Estimates, from a fitted model

For each compound: ML-estimated electron work function [electronvolts]; ML-estimated thermal conductivity [W/m·K]; ML-estimated compression modulus [GPa]
Te2Sb0.9Bi0.1Tl 4.8 0.81 33.4
SrSi0.02B5.98 3.2 24.0 166
Pc CH6NPtCl3 5.2 1.22 14.0
ScPPd 3.8 5.4 145
CuCaTeF 4.7 1.72 62
PrAl0.62Si1.38 3.8 14.6 82
TmP6 4.2 4.27 63
Ti0.75Hf0.25C0.91 4.2 33.9 237
Ir0.9Hf0.1B6.09 5.3 20.3 243
Ga2BaBr8 5.0 0.426 14.7
Na0.5K0.5Sn3 3.6 10.2 28.0
Ta2.2Nb0.8Ge 4.2 11.3 196
Pm-3m Sr0.53La0.47B6 2.6 41.5 169
P63/mmc Sn3Pd2 4.4 31.1 97
Al2Ba2Si3 2.8 2.04 47.9
B6Pt 5.4 34.0 232